Output of a DFT surrogate for possibly hypothetical materials (not simulated directly).

We ran ML-HSE06 on Cu3Sc2(SeO3)6 (space group No. 14) and found that its high-frequency relative permittivity is 3.5.
We ran ML-HSE06 on Tl4TiSnO6 (space group No. 14) and found that its high-frequency relative permittivity is 5.7.
When Al3AgCN28O (space group No. 5) is calculated with ML-HSE06, the high-frequency relative permittivity is 2.7.
When BaHoCo4O7 (space group No. 36) is calculated with ML-HSE06, the high-frequency relative permittivity is 4.4.
When ZnSn2Se4 (space group No. 5) is calculated with ML-r2SCAN and r2SCAN+rVV10, the high-frequency relative permittivity is 9.
We ran ML-r2SCAN and r2SCAN+rVV10 on Sr4TeO3 (space group No. 12) and found that its high-frequency relative permittivity is 4.2.
We ran ML-r2SCAN+U and HSE06 on NiZrF6 (space group No. 148) and found that its high-frequency relative permittivity is 2.2.
We ran ML-r2SCAN+U and HSE06 on NiGaF5 (space group No. 71) and found that its high-frequency relative permittivity is 2.2.
We ran ML-r2SCAN0 on Ba5Ge8O21 (space group C2/c) and found that its high-frequency relative permittivity is 2.8.
We ran ML-r²SCAN on AgZnGaSe3 (space group No. 20) and found that its ion-clamped dielectric constant (r²SCAN) is 7.3.
We ran ML-r2SCAN+U and HSE06 on Zn2Ni4Mo2S3O9 (space group No. 8) and found that its high-frequency relative permittivity is 5.2.
We ran ML-HSE06 on Be2PN3 (space group I41) and found that its high-frequency relative permittivity is 4.3.